Formula & Space group & Case & Theory & Remark & Result \\
\hline
BL ZrTiS$_4$ & - & - & ML-r2SCAN+rVV10 & this method failed a lab check & work of separation 0.296 J/m² \\
Cu$_2$HgSiSe$_2$S$_2$ & Fmm2 & P-on-Se substitution (PSe) & ML-HSE06 & further charges may be stable & transition level above valence band (0/-1) 0.50 eV \\
nitrogen in cobalt at 850 K & - & - & ML-r2SCAN & - & free energy of segregation to grain boundaries -0.59 eV \\
In$_4$Te$_3$ (010)/Au$_2$O$_3$ (100) interface & - & - & ML-r2SCAN+rVV10 with HSE06 band edges & - & valence offset (film less substrate) 1.41 eV \\
a-Te$_{0.49}$Pb$_{0.27}$Bi$_{0.24}$O$_{1.61}$ & - & - & ML-r2SCAN with HSE06's shift & a learned potential made the glass; this method failed a lab check & predicted Tauc gap 3.43 eV \\
CoSi$_2$ (110)–1L phosphorene interface & - & - & ML-r2SCAN+rVV10 & - & unrelaxed work of separation 1.93 J/m² \\
Y$_3$S$_7$ & R$\bar{3}$m & - & ML-r2SCAN+rVV10 & - & energy of formation -1.71 eV/atom \\
HfRu(CP)6 & Fm-3m & (100) surface & ML-r2SCAN & - & ionization energy 5.67 eV \\
Pd & - & isolated Mo solute atom & ML-r2SCAN & - & heat of solution from its element -0.71 eV \\
Ba$_{0.5}$Ca$_{0.5}$Hf$_{0.25}$Sn$_{0.75}$O$_3$/Ba$_{0.5}$Ca$_{0.5}$Hf$_{0.25}$Ti$_{0.75}$O$_3$ interface, pseudomorphic on SrSn$_{0.75}$Ti$_{0.25}$O$_3$(001) & - & - & an ML model of a dielectric-dependent hybrid + spin-orbit coupling & this method failed a lab check & hole barrier from the first layer into the second -0.70 eV \\
Al (111)/MgWO$_4$ (010) interface & - & - & ML-r2SCAN+rVV10 with HSE06 band edges & - & electron barrier 0.39 eV \\
Ni$_3$Co/amorphous HfO$_2$ & - & - & ML-r2SCAN & a learned potential made the glass; this method failed a lab check & effective work function 4.31 eV \\
YFeNi$_2$Ge$_2$ & P$\bar{3}$m1 & Y–Ge antisite pair, charge: 0 & ML-r2SCAN & - & energy to exchange two nearby atoms 3.50 eV \\
Al & P6$_3$/mmc & isolated Ga solute atom & ML-r2SCAN & - & heat of solution from its element 0.36 eV \\
Ge23SbO48 & C2 & - & ML-r2SCAN & - & energy of formation -1.71 eV/atom \\
HfIr$_2$As$_2$ & Pnnm & (031) surface plane & ML-r2SCAN & - & surface energy 1.06 J/m2 \\